Ti5Sn3 deposited on c-BN (001) / ML-r2SCAN with HSE06 band edges (remark: this method failed a lab check) / electron barrier height: 2.92 eV
TaPd3 deposited on InP (110) / ML-r2SCAN with HSE06 band edges (remark: this method failed a lab check) / electron barrier height: 0.35 eV
Mo2B deposited on GaP (001) / ML-r2SCAN with HSE06 band edges (remark: this method failed a lab check) / electron barrier height: 1.13 eV
ScPd deposited on ZnO (0001) / ML-r2SCAN with HSE06 band edges (remark: this method failed a lab check) / electron barrier height: -0.59 eV
Pd2B deposited on AlGaN2 (0001) / ML-r2SCAN with HSE06 band edges (remark: this method failed a lab check) / electron barrier height: 2.08 eV
ScCo2 on ZnTe(110) / ML-r2SCAN with HSE06 band edges (remark: this method failed a lab check) / electron barrier height: 0.77 eV
Mg5Ga2 on CdZnTe2(110) / ML-r2SCAN with HSE06 band edges (remark: this method failed a lab check) / electron barrier height: 0.36 eV
NbIr3 deposited on In2AsP (110) / ML-r2SCAN with HSE06 band edges (remark: this method failed a lab check) / electron barrier height: -0.07 eV
Hf4CuSi4 deposited on InGaP2 (001) / ML-r2SCAN with HSE06 band edges (remark: this method failed a lab check) / electron barrier height: 0.76 eV
Ta2AlC deposited on ZnSe (110) / ML-r2SCAN with HSE06 band edges (remark: this method failed a lab check) / electron barrier height: 0.51 eV
NiSb2 on BeTe(001) / ML-r2SCAN with HSE06 band edges (remark: this method failed a lab check) / electron barrier height: 1.96 eV
Nb2Se3 deposited on Si (110) / ML-r2SCAN with HSE06 band edges (remark: this method failed a lab check) / electron barrier height: 0.39 eV
Ca5Au2 deposited on AlN (000-1) / ML-r2SCAN with HSE06 band edges (remark: this method failed a lab check) / electron barrier height: 2.39 eV
NbGa3 on α-Ga2O3(0001) / ML-r2SCAN with HSE06 band edges (remark: this method failed a lab check) / electron barrier height: 0.96 eV
TaPd3 deposited on O-terminated diamond (001) / ML-r2SCAN with HSE06 band edges (remark: this method failed a lab check) / electron barrier height: 2.93 eV
LaC2 on AlGaN2(10-10) / ML-r2SCAN with HSE06 band edges (remark: this method failed a lab check) / electron barrier height: 1.76 eV
WIr3 deposited on 6H-SiC (000-1) / ML-r2SCAN with HSE06 band edges (remark: this method failed a lab check) / electron barrier height: 0.86 eV
Hf5Ge3 deposited on GaN (0001) / ML-r2SCAN with HSE06 band edges (remark: this method failed a lab check) / electron barrier height: 0.42 eV
WIr on β-Ga2O3(001) / ML-r2SCAN with HSE06 band edges (remark: this method failed a lab check) / electron barrier height: 0.55 eV
La2Ni3 deposited on Si (001) / ML-r2SCAN with HSE06 band edges (remark: this method failed a lab check) / electron barrier height: 0.31 eV
TaPt2 deposited on InP (001) / ML-r2SCAN with HSE06 band edges (remark: this method failed a lab check) / electron barrier height: 0.40 eV
CoSn2 deposited on GaAs (001) / ML-r2SCAN with HSE06 band edges (remark: this method failed a lab check) / electron barrier height: 0.71 eV
YPd3 on GaP(001) / ML-r2SCAN with HSE06 band edges (remark: this method failed a lab check) / electron barrier height: 1.15 eV
ScNi2Ga deposited on GaAs (001) / ML-r2SCAN with HSE06 band edges (remark: this method failed a lab check) / electron barrier height: 0.32 eV
YCu2 deposited on β-Ga2O3 (010) / ML-r2SCAN with HSE06 band edges (remark: this method failed a lab check) / electron barrier height: 0.16 eV
Ta2Si deposited on InGaAs2 (110) / ML-r2SCAN with HSE06 band edges (remark: this method failed a lab check) / electron barrier height: -0.15 eV
Pd2Si on GaAs(001) / ML-r2SCAN with HSE06 band edges (remark: this method failed a lab check) / electron barrier height: 0.75 eV
HfRh3 deposited on InAs (110) / ML-r2SCAN with HSE06 band edges (remark: this method failed a lab check) / electron barrier height: -0.37 eV
ZrW2 deposited on β-Ga2O3 (-201) / ML-r2SCAN with HSE06 band edges (remark: this method failed a lab check) / electron barrier height: -0.13 eV
PdGa deposited on AlP (110) / ML-r2SCAN with HSE06 band edges (remark: this method failed a lab check) / electron barrier height: 0.94 eV
PdIn deposited on Si (111), with segregated Ga / ML-r2SCAN with HSE06 band edges (remark: this method failed a lab check) / electron barrier height: 0.70 eV
LaTe deposited on N-terminated diamond (110) / ML-r2SCAN with HSE06 band edges (remark: this method failed a lab check) / electron barrier height: 2.27 eV